These calculated values have been blurred a little, so none is exact.

[approximate HSE06] The metastable (2+/+) thermodynamic transition level below the conduction band edge for the F-F pair (F_O–F_O) in alpha-quartz GeO2 is 1.9 eV.
Modelling the interface between Er and Cd2SeTe(110) (remark: this method failed a lab check: a barrier's change between two contacts on one III–V crystal; this method failed a lab check: a barrier's change between two nitrides or other such compounds on Si or Ge; 4f levels left out) with approximate r2SCAN with HSE06 band edges, one finds that the ΦBn is about -0.2 eV.
With exchange and correlation described by approximate HSE06, the Eb for Si_C[+] + Ti_Si[0] -> (Si_C–Ti_Si)[+] (energy cost of separating the pair) for the Si-Ti pair (Si_C–Ti_Si) in 4H-SiC (P6_3mc) is 1.22 eV.
Turning to the Si0.5Ge0.5/Ge(001) heterojunction with an interfacial Ge or Si atom replaced by In (0.78·10¹⁴ at./cm²) (remark: the alloy is an ordered stand-in), the approximate r2SCAN dopant segregation energy (interface minus Ge bulk) amounts to about 0.04 eV.
The approximate HSE06 + SOC functional places the valence-band offset (first layer minus the second layer) for the Cd0.5Mg0.5S0.5Se0.5/CdS heterojunction, pseudomorphic on InP(001) at about 0.1 eV.
Evaluating the lowest energy found at a separation of 4.42 Å relative to the nearest-neighbor pair (charge state +2) for the F-F pair (F_O–F_O) in monoclinic indium gallium zinc oxide InGaZnO4 (P2/m, ordered alloy structure) with approximate r2SCAN gives about 0.1 eV.
Estimated conduction-band offset (top layer minus the bottom layer) for 1L-MoS2/1L-SnS2 (approximate r2SCAN+rVV10 with HSE06 band edges): 0.94 eV.
With approximate HSE06 + SOC, the change in n-type Schottky barrier height for the B-on-Ge defect in atomic layer 3 (site 2, next to 4 Ge atoms) of the Ge/amorphous Ti0.50Ge0.50 junction, sample 1 is about 0.3 eV.
Within approximate r2SCAN, the energy on the In site in the first atomic layer of InP relative to the main interface site for Zn in place of Al or In at the interface of In0.5Al0.5As on InP(001) (1.43×10¹⁴ per cm²) comes to about -0.05 eV.
For B in place of Al or Ga at the interface of Al0.25Ga0.75As on GaAs(001) (1.56×10¹⁴ per cm²), the bulk-to-interface segregation energy ΔE_seg (Al0.25Ga0.75As bulk reference) at the approximate r2SCAN level of theory is about 0.0 eV.
This section concerns W interstitial migration in tetragonal tin oxide SnO (P4/nmm, tetragonal, q=+3, unpaired electrons: 1) (remark: r2SCAN's barrier changed by +0.41 eV from the smaller supercell to the larger, so it may not be converged in the cell's size), whose 2D migration barrier in the (0 0 1) plane in approximate r2SCAN is about 2.2 eV.
Next is a W(110)/orthorhombic perovskite-structured YAlO3(001) stack, where approximate r2SCAN+rVV10 with HSE06 band edges puts the ΦBn at 3.42 eV.
At the approximate r2SCAN level, the vacancy formation energy for migration of the Al_Nb–V_Nb pair in cubic Nb (Im-3m, bcc) is about 2.73 eV.
For a system consisting of the Ge/Si(111) heterojunction with Cl incorporated interstitially at the interface (1.95·10¹⁴ at./cm²) (remark: another sort of site lies lower), the approximate HSE06 dopant segregation energy (interface minus Si bulk) is -0.3 eV.
Note on the Hf-Si pair (Hf_Y–Si_Y) in cubic Y2O3 (Ia-3): Eb for neutral defects (energy cost of separating the pair) with approximate HSE06 is about 0.94 eV.
